Sc3AlN (scandium aluminum nitride) (Pm-3m), (211) face by ML-BEEF-vdW, on RPBE's structures -> Cl adsorption energy (BEEF-vdW) -3.2 eV
BaZn4Sn3 intermetallic (P4/mmm), (110) face by ML-RPBE -> adsorption energy of atomic hydrogen at the GGA-RPBE level 0.0 eV